In place of calculations or measurements, all entries below give a machine-learned model's estimate of what the named method would yield. Some random noise has been added.

Modelling an Ag atom occupying a Ge lattice site neighboring an interstitial Zn atom in zincblende SiGe (F4̄3m, no. 216, long-range-ordered alloy) with surrogate hybrid DFT (HSE06), one finds that the binding energy (positive if they attract) (between neutral defects) is 1.6 eV.
The predicted Eb for neutral pair from neutral constituents (energy released on pairing) for the hafnium–oxygen complex (Hfᵢ–O_Si) in elemental silicon-I, using surrogate hybrid DFT (HSE06), is 3.1 eV.
For the trapping energy (energy released when the neutral cluster binds one more neutral interstitial) for Ni at an interstitial site held at a vacancy with four Sn on neighbouring lattice sites in diamond cubic Si (Fd-3m), the surrogate hybrid DFT (HSE06) value is 1.19 eV.
The table lists the surrogate hybrid DFT (HSE06) trap binding energy (last interstitial only, all species neutral, positive if trapped) for an extra S atom between lattice sites bound to the dopant-decorated vacancy Ga2V in diamond-cubic Ge (Fd-3m) as 4.39 eV.
Method: surrogate hybrid DFT (HSE06); property: binding energy (neutral pair from neutral constituents, > 0 is attractive); structure: a C_Ge-Hf_i pair in α-germanium; value: 1.1 eV.
With surrogate hybrid DFT (HSE06), the binding energy (positive if they attract) (between neutral defects) for W on Ge's site next to interstitial B in diamond-cubic Ge (Fd-3m) is 2.4 eV.
Q: What is the surrogate hybrid DFT (HSE06) binding energy (positive if they attract) (between neutral defects) for an Au–Cu defect pair (Au_{Si}–Cu_{Ge}) in zinc-blende SiGe (ordered mixed crystal)? A: 0.76 eV.
Checked the surrogate hybrid DFT (HSE06) binding energy (positive if bound) for neutral pair from neutral constituents for a Cr–Ni defect pair (Cr_Ge–Ni_Ge) in diamond-cubic Ge and got 1.0 eV.
